Values estimated by a neural network for known or invented materials:

We ran ML-r2SCAN+rVV10 on hexagonal In2S10Se7Si7 [P63cm, No. 185] and found that its enthalpy of formation is -0.62 eV atom⁻¹.
We ran ML-r2SCAN+rVV10 on triclinic Sm(NH2AsO3)3·H2O [P-1, No. 2] and found that its CBM effective mass is 0.66 m₀.
When cubic Bi4Ge3O12 [I-43d, No. 220] is calculated with ML-r²SCAN, the high-frequency relative permittivity is 4.19.
We ran ML-r²SCAN on the (100) tetragonal Ag4KY2 surface [I4/mmm, No. 139] and found that its surface energy γ is 0.71 J/m2.
When monoclinic Lu4N17Na2PSi8 [Cm, No. 8] is calculated with ML-r²SCAN (remark: without LO-TO splitting), the highest-frequency Γ mode without LO–TO splitting is 1101 cm^-1.
When CaGeS3 [Imma] is calculated with ML-r²SCAN, the B0 is 51.5 GPa.
When cubic CsF3Mg [Pm-3m, No. 221] (at T = 300 K) is calculated with ML-r²SCAN, the lattice thermal conductivity κl in the absence of isotopic disorder is 4.5 W/m·K.
When Cu2Al2O5 [P2/m] is calculated with ML-r²SCAN, the predicted band gap Eg is 0.67 eV.
We ran ML-r2SCAN+rVV10 on a-Se51Ga38Sb11 (remark: a learned potential made the glass) and found that its ρ is 5.01 g/cc.
We ran ML-r²SCAN on FrF [Fm-3m] (at 300 K) and found that its lattice thermal conductivity κl in the absence of isotopic disorder is 2.03 W/m·K.
When Rb2GaCu4Ni5S8 [Pmn21] is calculated with ML-r²SCAN, the G-modulus is 25.6 GPa.
When substitutional Ni on the Cu site in monoclinic CuSTeY [P21/c, No. 14] is calculated with ML-r2SCAN with HSE06 band edges (remark: further charges may be stable), the (1+/0) thermodynamic transition level above the valence band edge is 0.32 eV.
When cubic O6Sr2TcY [Fm-3m, No. 225] is calculated with ML-r²SCAN, the B0 is 155 GPa.
We ran ML-r²SCAN on the (110) orthorhombic F4RbSb surface [Pbam, No. 55] (from the bulk band edges) and found that its valence band maximum below the vacuum level is 6.63 eV.
When the β-(In0.125Ga0.875)2O3/β-Al1.25In0.5Ga0.25O3 interface on β-Ga2O3(001) is calculated with an ML model of a dielectric-dependent hybrid + SOC (remark: this method failed a lab check), the conduction-band edge of β-Al1.25In0.5Ga0.25O3 above that of β-In0.25Ga1.75O3 is 0.59 eV.
We ran ML-r²SCAN on the (10-1) monoclinic Gd2LiO6Os surface [P21/c, No. 14] and found that its surface energy γ is 1.39 J/m2.
We ran ML-r²SCAN on triclinic Cr3Hf4Li2O24Si3 [P1, No. 1] and found that its high-frequency relative permittivity is 3.48.
We ran ML-r²SCAN on orthorhombic Ce3GeIn [Cmm2, No. 35] and found that its free-carrier plasma frequency is 1.45 eV.
When monoclinic B2O6RhY [P2/c, No. 13] is calculated with ML-r²SCAN, the effective mass of a hole (m*h) is 4.1 m₀.
We ran ML-r²SCAN on trigonal In8Pd4Rh5Ru10Si3 [P-31m, No. 162] and found that its predicted band gap Eg is 0.00 eV.
We ran ML-RPBE on the (0001) surface of Sn3Bi2Te6 [R-3m] and found that its DFT (RPBE) adsorption energy for O* is 2.01 eV.
When BiLi2Te3 [P63/mmc] is calculated with ML-r2SCAN+rVV10, the free-carrier plasma frequency is 3.46 eV.
When tetragonal FN7O16Sr6 [I-42d, No. 122] is calculated with ML-r²SCAN, the CBM effective mass is 16.4 m₀.
When I-42m Ag2BaGeS4(110) on Pm-3m BaSnO3(110) is calculated with ML-r2SCAN+rVV10 with HSE06 band edges, the valence-band edge of Ag2BaGeS4 above that of BaSnO3 is 2.67 eV.